crystal & space group & theory & refractive index extrapolated to infinite wavelength \\
\hline
BaZn3MoO7 & #43 & ML-r2SCAN shifted to the HSE06 gap & 1.93 \\
Cs2NaLuBi2 & #72 & ML-r2SCAN+rVV10 shifted to the HSE06 gap & 2.66 \\
cobalt tantalate & #193 & ML-r2SCAN shifted to the HSE06 gap & 2.17 \\
calcium peroxide & #3 & ML-r2SCAN shifted to the HSE06 gap & 1.73 \\
RbPb2PaS5 & #71 & ML-r2SCAN+rVV10 shifted to the HSE06 gap & 2.60 \\
La(AsH3)3Br3 & #2 & ML-r2SCAN+U+rVV10 shifted to the HSE06 gap & 1.91 \\
lutetium borate & #167 & ML-r2SCAN shifted to the HSE06 gap+SOC & 1.78 \\
Eu3Mg4Cr9B9O49 & #15 & ML-r2SCAN shifted to the HSE06 gap & 1.96 \\
Ba2Lu2Cr2IrF17 & #6 & ML-r2SCAN shifted to the HSE06 gap & 1.60 \\
C14H18O10Cl2 & #2 & ML-r2SCAN+rVV10 shifted to the HSE06 gap & 1.66 \\
Tl3SnCl5 & I4/mcm & ML-r2SCAN+U+rVV10 shifted to the HSE06 gap & 2.19 \\
Ba13Sr2Te6As6 & #12 & ML-r2SCAN+rVV10 shifted to the HSE06 gap & 2.61 \\
BaBHO2 & #146 & ML-r2SCAN shifted to the HSE06 gap & 1.71 \\
MgHgSn2As4 & #82 & ML-r2SCAN+rVV10 shifted to the HSE06 gap & 3.67 \\
BiTa3O9 & #11 & ML-r2SCAN shifted to the HSE06 gap & 2.26 \\
Na2UCl6 & #136 & ML-r2SCAN+U+rVV10 shifted to the HSE06 gap & 1.66 \\
MgLaAsS & R3m & ML-r2SCAN+rVV10 shifted to the HSE06 gap & 2.83 \\
Ti15SnS32 & #166 & ML-r2SCAN shifted to the HSE06 gap & 3.61 \\
Sr3Y2ZrBr6O23 & #9 & ML-r2SCAN+rVV10 shifted to the HSE06 gap & 1.84 \\
FrLiCrO4 & #160 & ML-r2SCAN+rVV10 shifted to the HSE06 gap & 1.84 \\
Cd4BeO5 & #141 & ML-r2SCAN shifted to the HSE06 gap & 2.15 \\
C4H7N9 & #14 & ML-r2SCAN+rVV10 shifted to the HSE06 gap & 1.74 \\
potassium hexafluorogallate & #14 & ML-r2SCAN shifted to the HSE06 gap & 1.391 \\
C24H26N4O6S2 & #2 & ML-r2SCAN+rVV10 shifted to the HSE06 gap & 1.82 \\